A fitted model's guesses for real and hypothetical materials (not calculations)

ML-HSE06 run on ZnZr4N6 (zinc zirconium nitride) [C2/m, no. 12] finished: low-frequency dielectric constant = 56
ML-r2SCAN and r2SCAN+rVV10 run on ThSnO3 (thorium tin oxide) [R-3, no. 148] finished: low-frequency dielectric constant = 15
ML-r2SCAN run on KMg2AlS4 (potassium magnesium aluminum sulfide) [I-42m, no. 121] finished: low-frequency dielectric constant = 7
ML-r2SCAN and r2SCAN+rVV10 run on PSe2 [C2] finished: low-frequency dielectric constant = 10
ML-r2SCAN run on Be2Ge2AsP3 [C2, no. 5] finished: low-frequency dielectric constant = 11
ML-r2SCAN run on Rb4MnCdB9S11 [R32, no. 155] finished: low-frequency dielectric constant = 7
ML-r2SCAN+U and HSE06 run on Na4Cu3GaO8 (sodium copper gallium oxide) [P2/m, no. 10] finished: low-frequency dielectric constant = 9
ML-r2SCAN and HSE06 run on SrLa2O4 (strontium lanthanum oxide) [Fd-3m, no. 227] finished: low-frequency dielectric constant = 16